Surrogate-model predictions

## ferroelectric orthorhombic HfO2, Li on Hf's site next to interstitial K
ML-predicted HSE06 results
remark: shallow levels aren't counted
ε(+1/0) above the valence band maximum: 0.93 eV

## diamond cubic Si (space group Fd-3m), O_Si-Li_i complex
ML-HSE06 results
equilibrium binding energy at the conduction band's bottom: 1.47 eV

## ZrO2 (space group P42/nmc), Ta on interstitial sites with charge +2, tetragonal
estimated HSE06 results
hopping barrier for long-range diffusion: 2 eV

## GaAs, +2 state of the Hf interstitial, zinc-blende
ML-predicted r2SCAN results
rate-limiting migration barrier: 1.68 eV

## rhombohedral LaAlO3 (space group R-3c), first-neighbour pair formed by Zn substituting for Al and Be at an interstitial site
surrogate HSE06 results
remark: shallow levels aren't counted
CBM-referenced depth of ε(+1/-1): 0.45 eV

## β-Si3N4, vacancy on the N sublattice adjacent to Ga substituting for N
ML-estimated HSE06 results
remark: shallow levels aren't counted
-2/-3 level relative to the VBM: 5.2 eV

## fluorite CaF2, nearest-neighbour configuration of Ge on the Ca sublattice and a vacancy left by a missing F atom
ML-predicted HSE06 results
binding energy (positive if they attract) (Ge_Ca(-2) + v_F(0) → Ge_Ca–v_F(-2)): 1.78 eV

## HfSiO4 (space group I41/amd), As on Si's site next to Mo on Hf's site
ML-estimated HSE06 results
remark: shallow levels aren't counted
transition level above valence band (-2/-3): 6.55 eV